Surrogate-model predictions for materials that may not exist

ML-r2SCAN run on Ti5CSb3 (space group No. 174) finished: hyperbolic bandwidth = 0.000 eV